ML-r2SCAN+rVV10 with HSE06 band edges predicts that the SrO<sub>2</sub>(001)/BaNb<sub>2</sub>O<sub>6</sub>(021) interface has a hole barrier from the film into the substrate of 1.3 eV.